Predictions of a model fitted to DFT for real and hypothetical materials (not first-principles results).

With ML-r²SCAN, we obtain for YMg2Zn9 (P-62m) an Im ε_inter at ħω = 0.75 eV of 81.

With ML-r²SCAN, we obtain for As3 Sb1 Se5 Yb1 (No. 132) an Im ε_inter at ħω = 0.75 eV of 30.

With ML-r²SCAN, we obtain for Cr2Ni2GeB2 (C2/m) an Im ε_inter at ħω = 0.75 eV of 42.

Calculations on Au3 Si1 (No. 182) with ML-r²SCAN yield an Im ε_inter at ħω = 0.75 eV of 45.

Calculations on Al4 As1 Ge2 Mg1 (No. 164) with ML-r²SCAN yield an Im ε_inter at ħω = 0.75 eV of 4.1.

With ML-r²SCAN, we obtain for Ge1 La2 Pt4 Sn1 (No. 164) an Im ε_inter at ħω = 0.75 eV of 38.

With ML-r2SCAN+rVV10, we obtain for As1 Ca1 Ga1 La1 Y1 (No. 160) an Im ε_inter at ħω = 0.75 eV of 25.

Calculations on CsCu2Se2 (P4mm) with ML-r²SCAN yield an Im ε_inter at ħω = 0.75 eV of 5.0.